Sr2EuSe3 (0001) in No. 164 by ML-r2SCAN+rVV10 → work function Φ 2.79 eV
Hf3Zr21Sn40 in P-1, (211) surface by ML-r2SCAN → work function Φ 4.16 eV
rhombohedral RbLuO2(0001)/rhombohedral InSe(0001) stack by ML-r2SCAN+rVV10 with HSE06 band edges → valence band offset ΔEv (positive if lower in the substrate) 0.74 eV
Ce6UO15 in P3m1 by ML-HSE06 → electronic dielectric constant 5.67
BaSrGe3O8 in No. 15 by ML-r2SCAN → hole effective mass mh* 7.6 m₀
a-Al2O3–largely disordered Al3Ti interface, with 2 O/nm² at the interface by ML-r2SCAN (remark: a learned potential made the glass; this method failed a lab check) → effective work function 3.62 eV
BiSb3O9 in P21/m, Sr on Bi's site by ML-HSE06 (remark: further charges may be stable) → transition level ε(0/-) measured from the VBM 0.62 eV
face-centered cubic Rh, dilute Nb dopant by ML-r2SCAN → heat of solution with respect to the pure elemental solute -2.01 eV
Hg2TiO4 in No. 70, Ti vacancy defect (Vac_{Ti}) by ML-r2SCAN+rVV10 with HSE06 band edges (remark: further charges may be stable) → transition level ε(0/-) measured from the VBM 1.70 eV
PbTiO3/NaTa0.25Sb0.75O3 heterostructure on a (001) KTa0.5Nb0.5O3 substrate by an ML model of a dielectric-dependent hybrid + spin-orbit coupling (remark: this method failed a lab check) → conduction band offset ΔEc (positive if lower in the first layer) -0.39 eV
CaMgGa in P-62m, (20-21) surface by ML-r2SCAN → specific surface energy 0.86 J/m²
P21/m ZrS3(001) on P-4m2 AlGaAs2(112) [zincblende (110)] by ML-r2SCAN+rVV10 with HSE06 band edges → valence band offset ΔEv (positive if lower in the substrate) -1.31 eV
H in No. 166 by ML-r2SCAN+rVV10 → mean linear CTE at room temperature 20.6 10⁻⁶/K
Mg3Zn2Sn in No. 123 by ML-r2SCAN → shear modulus 16.8 GPa
YInO3/BiScO3 heterostructure on a (001) YInO3 substrate by an ML model of a dielectric-dependent hybrid + spin-orbit coupling (remark: this method failed a lab check) → conduction band offset ΔEc (positive if lower in the first layer) -0.66 eV
ZrS3 in No. 11, F-on-S substitution (F_{S}) by ML-DD-RSH-CAM (remark: further charges may be stable) → transition level ε(0/-) measured from the VBM 2.14 eV
AgPbBiCl6 in P-31c by ML-r2SCAN+rVV10 → shear modulus 7.5 GPa
Ga5Cr7O17 in Cmcm by ML-GW (G₀W₀@r2SCAN) → predicted band gap 2.30 eV
LiCuO in No. 139, Ni-on-Li substitution (Ni_{Li}) by ML-r2SCAN with HSE06 band edges (remark: further charges may be stable) → transition level ε(+/0) measured from the VBM 0.78 eV
Na2La4Ge2Te3 in No. 164, neutral Na vacancy defect (Vac_{Na}), Na-rich by ML-r2SCAN → defect formation enthalpy ΔHf 1.22 eV
PtS2 monolayer/Ru(10-11) by ML-r2SCAN+rVV10 with HSE06 band edges (remark: this method failed a lab check) → electron Schottky barrier 1.42 eV
In6WO12 in R-3 by ML-r2SCAN → enthalpy of formation -1.93 eV per atom
amorphous Hf–Ba–Al–Si–O (18.1 at.% Hf, 9.8 at.% Ba, 7.2 at.% Al, 2.6 at.% Si and 62.2 at.% O) by ML-r2SCAN with HSE06's shift (remark: a learned potential made the glass; this method failed a lab check) → predicted Tauc-plot optical bandgap 5.61 eV
amorphous AsTeSe (atomic ratio As:Te:Se = 42:52:6) by ML-r2SCAN with HSE06's shift (remark: a learned potential made the glass; this method failed a lab check) → predicted Tauc-plot optical bandgap 0.73 eV